{"compound": "CaScS2I", "space_group": "C2/m", "method": "ML-r2SCAN+rVV10", "conduction-band effective mass [m_e]": 1.1}